Compound & Symmetry & Functional & Remark & ω$_{max}$(Γ) [cm^-1] \\
\hline
BiNi$_{2}$Se$_{3}$ & P-3m1, trigonal & ML-r²SCAN & without LO-TO splitting & 247 \\
Ti2RuPdSn2 & I-42d & ML-r²SCAN & without LO-TO splitting & 252 \\
barium hydroxide & P-3m1, trigonal & ML-r2SCAN+U+rVV10 & without LO-TO splitting & 3775 \\
ordered Ba$_{0.5}$Sr$_{0.5}$TiN$_{2}$ & P4mm, tetragonal & ML-r2SCANh & without LO-TO splitting & 816 \\